Estimates from a network trained on simulations for real and hypothetical materials (not first-principles results).

strontium lead oxide SrPb7O12 [Im-3], neutral vacant O site, O-rich | ML-DFT (r2SCAN) | energy of formation 1.05 eV
SiO2/HfO2 (amorphous, oxide dipole layer with Mo/Sc = 50/50) | ML-DFT (r2SCAN) (remark: a learned potential made the glass; this method failed a lab check; the HfO2 is largely crystalline) | ΔVth -0.162 V